Estimated by a model fitted to DFT

Crystal; Theory; Remark; Result
R-3m Ti5Al2C3(0001) on Pm-3m PaIr3(100); estimated r2SCAN+rVV10; -; interface separation energy 5.7 J/m^2
body-centered cubic Mo(110)/orthorhombic Ge2ON2(100) interface; estimated r2SCAN+rVV10; this method failed a lab check: work of separation; interface separation energy 3.4 J/m^2
orthorhombic KAuO2(011)/trigonal MgBe2N2(0001) interface; estimated r2SCAN+rVV10; -; interface separation energy 0.9 J/m^2
La(111) bonded to Sr-terminated SrMoO3(001); estimated r2SCAN+rVV10; this method has passed no lab check, and failed one on pairs that react; work of interfacial separation per unit area 1.5 J/m^2
Pbcn Mo2C(101) on Im-3m V(100); estimated r2SCAN+rVV10; -; interface separation energy 5.9 J/m^2
face-centered cubic Al(110)/sulvanite-type Cu3VSe4(110) interface; estimated r2SCAN+rVV10; this method failed a lab check: work of separation; interface separation energy 1 J/m^2
Fm-3m LaP(100) on P63/mmc Li3As(10-11); estimated r2SCAN+rVV10; -; interface separation energy 1 J/m^2
hexagonal TaB2(0001)/monoclinic Pd7Se2(10-1) interface; estimated r2SCAN+rVV10; -; interface separation energy 4.6 J/m^2
Y(0001) bonded to Pt-terminated PtCoO2(0001); estimated r2SCAN+rVV10; this method has passed no lab check, and failed one on pairs that react; work of interfacial separation per unit area 5.9 J/m^2
Sr(111) bonded to MoB2(01−12); estimated r2SCAN+rVV10; this method has passed no lab check, and failed one on pairs that react; work of interfacial separation per unit area 2.4 J/m^2
rhombohedral La4Ti3O12(0001)/hexagonal GaS(0001) interface; estimated r2SCAN+rVV10; -; interface separation energy 0.4 J/m^2
R-3m PdCoO2(01-12) on P4/nmm PrOI(001); estimated r2SCAN+rVV10; this method failed a lab check: work of separation; interface separation energy 0.3 J/m^2
monoclinic TiO(20-1)/orthorhombic YGe(010) interface; estimated r2SCAN+rVV10; -; interface separation energy 2.4 J/m^2
tetragonal TaRu(110)/β-BiF3(010) interface; estimated r2SCAN+rVV10; this method failed a lab check: work of separation; interface separation energy 2.1 J/m^2
orthorhombic perovskite NaMgF3(010)/cubic K2O(111) interface; estimated r2SCAN+rVV10; -; interface separation energy 0.7 J/m^2
P63/mmc Tc(10-10) on P-3m1 CaCd2As2(10-11); estimated r2SCAN+rVV10; this method failed a lab check: work of separation; interface separation energy 1.9 J/m^2
hexagonal Y5Ge3(0001)/cubic VH2(110) interface; estimated r2SCAN+rVV10; -; interface separation energy 2.3 J/m^2
P63/mmc WSe2(0001) on R-3m Bi2Se3(0001); estimated r2SCAN+rVV10; -; interface separation energy 0.3 J/m^2
orthorhombic WTe2(001)/orthorhombic Pd2B(010) interface; estimated r2SCAN+rVV10; -; interface separation energy 1 J/m^2
I4/m Ba2CaWO6(112) on Fddd Sc2Te3(001); estimated r2SCAN+rVV10; -; interface separation energy 1 J/m^2
orthorhombic PdS2(001)/double perovskite Ca3WO6(001) interface; estimated r2SCAN+rVV10; -; interface separation energy 0.7 J/m^2
hexagonal Zn(10-10)/orthorhombic YSi(010) interface; estimated r2SCAN+rVV10; -; interface separation energy 1.9 J/m^2
P213 PtAl(110) on Fddd Ag2SeO4(011); estimated r2SCAN+rVV10; this method failed a lab check: work of separation; interface separation energy 2.2 J/m^2
tetragonal Mn2Au(001)/orthorhombic PdSi(111) interface; estimated r2SCAN+rVV10; -; interface separation energy 3.2 J/m^2